crystal, symmetry, theory, electrical resistivity at 300 K [uOhm cm]
SrInGe, P4/nmm, ML-DFT-r2SCAN, 62
tetragonal PdZr2, I4/mcm, ML-DFT-PBEsol, 107
hexagonal BaLiSn, P-6m2, ML-PBEsol + SOC, 101
trigonal HfSb3Zr2, P-3m1, ML-DFT-r2SCAN, 37.4
cubic NiRh2Si, Fd-3m, ML-DFT-PBEsol, 25.3
cubic Cr3Ga, Pm-3n, ML-DFT-r2SCAN, 62
CaMg2Pd, P3m1, ML-DFT-r2SCAN, 12.3
hexagonal AsC2Ta4, P63/mmc, ML-DFT-r2SCAN, 37.6
rhombohedral CuN5Sc4, R-3m, ML-DFT-PBEsol, 75
ZrTi12Mn8, I4/mmm, ML-PBEsol + SOC, 74
tetragonal As2LaRu2, I4/mmm, ML-DFT-r2SCAN, 58
Sc7In2SbPd2, P63, ML-DFT-r2SCAN, 118